# A fitted model's guesses

ML-DFT-PBEsol predicts that Al4Nb3 (I4/mmm, tetragonal) has a Young's modulus E of 214 GPa.

ML-r2SCAN+U predicts that OsFe2O5 (C2/c, monoclinic) (evaluated at temperature T = 300 K) has a κ-weighted median phonon speed of 3.0 km s⁻¹.

ML-DFT-r2SCAN predicts that InCoFe2P2 (Pmc21, orthorhombic) has a root mean square (RMS) electron velocity on the Fermi surface of 2.0 ×10⁵ m/s.

ML-r2SCAN+rVV10 gives MgMnAgBSe4 (C2) a maximum phonon frequency of 606 1/cm.

ML-r2SCAN+U predicts that InYCoF6 (P312, trigonal) has a density-of-states mass md* for holes of 2.6 m_e.

ML-DFT-r2SCAN gives Al4OsV2Ge2 (I4/mmm, tetragonal) a product of electrical resistivity ρ and carrier mean free path λ of 25 ×10⁻¹⁶ Ω m².

ML-DFT-r2SCAN gives B2CuO4 (Pa-3, cubic) a predicted ∂Eg/∂(ln V) of -0.7 eV.

ML-r2SCAN+SOC predicts that C5H15B10SbO2 (P-1, triclinic) has a VB spin-splitting coefficient α of 0.000 eV Å.